Calculated results with some random noise added

ZnSe (F-43m), Na migration by the interstitial mechanism, zinc-blende, charge +1 by approximate r2SCAN -> migration barrier (in all three dimensions) 1.1 eV
beta-Ga2O3 (C2/m), Ti substituting for Ga immediately neighbouring substitutional Be on the Ga site by approximate HSE06 (remark: the host may rearrange around Be_Ga–Ti_Ga(+2)) -> binding energy (positive if they attract) (Fermi level at the host's own trapped hole's level) -0.1 eV
monoclinic HfO2 (P21/c), single C atom replacing O and In at a site normally held by Hf on neighbouring sites by approximate HSE06 -> pair binding energy for a Fermi level at the conduction band's bottom -0.09 eV
monoclinic ZrO2, F atom at an interstitial site beside substitutional C on the O sublattice by approximate HSE06 (remark: C_O–F_i(0) can rearrange into a lower defect; the host may rearrange around C_O–F_i(0); C_O–F_i(-1) can rearrange into a lower defect; the host may rearrange around C_O–F_i(-1); C_O–F_i can rearrange into a lower defect) -> location of ε(0/-1) above the valence band edge 3.56 eV